# Machine-learning estimates for real and hypothetical materials (not first-principles results)

With ML-r2SCAN meta-GGA, we obtain for SiO2/HfO2 (amorphous, oxide dipole layer with Al/Y = 50/50, Al + Y dose: 3.6×10¹⁴ atoms/cm²) (remark: a learned potential made the glass; this method failed a lab check; the HfO2 is largely crystalline) a ΔVth of -0.171 V.